compound & space group & method & result \\
\hline
CrLa₄SeO & Cmcm & ML-r2SCAN & plasma frequency ω_p 2.0 eV \\
Ga₇Mn₅Zr & Imm2 & ML-r2SCAN & modulus of rigidity 61 GPa \\
Zn₃Dy₅(001) & P4/mmm & ML-RPBE & E_ad of S using RPBE -3.6 eV \\
Zn₄PtLa₅ & P4/mmm & ML-r2SCAN & E_form -0.5 eV/atom \\